Estimates, from a fitted model

# ML-estimated heat conductivity [W/(cm K)]
cobalt monochloride (CoCl) = 0.0385
GeSiSe4 = 0.0198
Zn$_{3}$FeGe$_{3}$O$_{10}$ = 0.0368
TlZnSb = 0.058
Ba3Bi4S9 = 0.0069
TiSO4 = 0.0259
Hg$_{0.95}$Zn$_{0.05}$Se = 0.0100
Ga$_{0.28}$Fe$_{1.72}$O$_{3}$ = 0.076